Estimates, from a fitted model

For each compound: ML-estimated lattice constant [Å]; ML-estimated total thermal conductivity [W m⁻¹ K⁻¹]; ML-estimated θ_D [kelvins]; ML-estimated mean atomic volume [Å³]; ML-estimated melting point T_m [K]
Ho0.05Y0.95F1.88 (Fm-3m): 7.2 2.79 374 15.16 1500
Mo9Zn6Nd4O36 (R3c): 8.8 2.41 332 14.51 1500
B3V2Br9 (P63/mmc): 5.45 2.46 161 25.0 720
In2.98IrN0.02 (P42/mnm): 7.6 1.88 232 21.9 1200
Hf0.93Nb0.07Fe2 (P63/mmc): 6.08 14.0 384 14.35 2000
Pt0.899Ir0.012Fe2.1Ni0.962Cu0.027 (P4/mmm): 2.99 60 341 12.62 1700
Pd5Yb (P6/mmm): 5.15 34.2 261 17.09 1900
CsB9H5CCl5 (P4/nmm): 11.5 1.63 231 16.13 590